Estimated by a model fitted to DFT

Si2CN4(100) [Aea2] covered by BaZrO3(110) [Pm-3m] by ML-estimated r²SCAN+rVV10 -> work of separation 1.67 J/m²
La(0001) [P63/mmc] covered by RhTe(10-10) [P63/mmc] by ML-estimated r²SCAN+rVV10 -> work of separation 2.65 J/m²
Im-3m V(111) on F-43m SiC(100) by ML-estimated r²SCAN+rVV10 (remark: this method failed a lab check: work of separation) -> work of separation 6.09 J/m²
P4/nmm Ta2Se(001) on F-43m CuI(110) by ML-estimated r²SCAN+rVV10 (remark: this method failed a lab check: work of separation) -> work of separation 0.27 J/m²
Fe(110) in contact with Zr-ended SrZrO3(101) (orthorhombic perovskite structure) by ML-estimated r²SCAN+rVV10 (remark: this method failed a lab check: a work of adhesion's change between two substrates) -> work of separation 1.69 J/m²
Fm-3m Rh2P(110) on P-421m BaTe3(100) by ML-estimated r²SCAN+rVV10 (remark: this method failed a lab check: work of separation) -> work of separation 1.71 J/m²
P21/c Pd7Se2(10-1) on I4/mmm NbPd3(001) by ML-estimated r²SCAN+rVV10 -> work of separation 4.48 J/m²
Fm-3m CoSi2(110) on Pbam Ru5Si3(100) by ML-estimated r²SCAN+rVV10 -> work of separation 4.19 J/m²